Surrogate-model predictions

TiTc(100) on HfSiS(001); ML-r2SCAN+rVV10; work of separation: 2.19 J/m²